ML-DFT (r2SCAN) gives N in Al at 900 K a free energy of segregation to grain boundaries of -0.31 eV.
ML-DFT (r2SCAN) gives Sr2PdAg3Sn4 (space group P21/m) a plasma frequency of 4.82 eV.
ML-r2SCAN+rVV10 gives I41/a SrWO4(001) with a Fm-3m ErAs(100) overlayer (remark: this method failed a lab check) a work of separation of 0.92 J/m².
ML-r2SCAN with hybrid band edges gives InSb with an amorphous B0.7Mg0.3O1.35 overlayer (remark: a learned potential made the glass; this method failed a lab check) an electron barrier of 4.59 eV.
ML-r2SCAN+D3 gives amorphous As0.39Sb0.09Se0.52 (remark: a learned potential made the glass) a predicted gap without tail states of 1.60 eV.
ML-DFT (r2SCAN) predicts that amorphous Si0.51Sr0.34Ta0.15O1.74 (remark: a learned potential made the glass) has a predicted gap with tail states of 4.14 eV.
ML-r2SCAN+rVV10 predicts that the (10-10) surface of MgHgSbS2 (space group P3m1) has a surface energy of 0.40 J/m².
ML-DFT (r2SCAN) gives Th3HfO8 (space group P21/c) an electronic permittivity by r2SCAN of 4.54.
ML-HSE06 with spin–orbit coupling predicts that an In0.625Ga0.375As/In0.25Al0.75As0.5Sb0.5 heterostructure, (110) orientation, at the in-plane lattice constant of InP (remark: this method failed a lab check) has an electron barrier from the first layer into the second of 0.93 eV.
ML-r2SCAN+rVV10 gives R-3c Al2O3(0001) with a Pm-3m LaZn(100) overlayer, fit 2 (remark: this method failed a lab check) a work of separation of 1.99 J/m².
ML-DFT (r2SCAN) gives Sc2Zr6Ga3C4Br (space group P-6m2) a shear modulus of 84 GPa.
ML-DFT (r2SCAN) gives amorphous Sb0.6Te0.25Se0.15 (remark: a learned potential made the glass) a static dielectric constant of 41.8.